# Neural-network predictions for possibly hypothetical materials (not calculations)

ML-r2SCAN run on Zr6IrMg2 in P-62m, neutral magnesium monovacancy, Mg-rich finished: formation enthalpy = 1.85 eV
ML-r2SCAN run on K2LiRuO5 in P31, neutral oxygen monovacancy, O-rich finished: formation enthalpy = 0.52 eV
ML-r²SCAN+U run on Ag2FeSbO6 in P21/c, neutral O vacancy, O-rich finished: formation enthalpy = 1.46 eV
ML-r2SCAN run on Y8ZrV2Zn2Ga8 in Cm, neutral gallium monovacancy, Ga-rich finished: formation enthalpy = 2.31 eV
ML-r2SCAN run on Ni3Co7O20 in P-1, neutral oxygen monovacancy, O-rich finished: formation enthalpy = 0.65 eV
ML-r²SCAN+U run on BaSr7Ta4Sb4O24 in P1, neutral O vacancy, O-rich finished: formation enthalpy = 4.31 eV
ML-r2SCAN run on HgPd2S3 in P-3m1, neutral S vacancy, S-rich finished: formation enthalpy = 1.80 eV
ML-r2SCAN run on Y2ZrPt9 in P4/mmm, neutral yttrium monovacancy, Y-rich finished: formation enthalpy = 5.57 eV
ML-r²SCAN+rVV10 run on Sr8Mg3HgN8 in Cmc21, neutral nitrogen monovacancy, N-rich finished: formation enthalpy = 0.95 eV
ML-r2SCAN run on TiRe3C4 in Pm-3m, neutral carbon monovacancy, C-rich finished: formation enthalpy = -0.38 eV
ML-r2SCAN run on Nd4Cu3Sb8 in I-42m, neutral neodymium monovacancy, Nd-rich finished: formation enthalpy = 4.76 eV
ML-r²SCAN+rVV10 run on TaTcOsGe in F-43m, neutral Ta vacancy, Ta-rich finished: formation enthalpy = 2.66 eV
ML-r²SCAN+U run on La2NiTiO6 in P21/m, neutral titanium monovacancy, Ti-rich finished: formation enthalpy = 12.94 eV
ML-r²SCAN+rVV10 run on PbCo2MgO6 in P21/c, neutral oxygen monovacancy, O-rich finished: formation enthalpy = 1.93 eV
ML-r2SCAN run on DyAsO4 in Cmmm, neutral O vacancy, O-rich finished: formation enthalpy = 2.95 eV
ML-r²SCAN+rVV10 run on La2NiO4 in Immm, neutral oxygen monovacancy, O-rich finished: formation enthalpy = 4.59 eV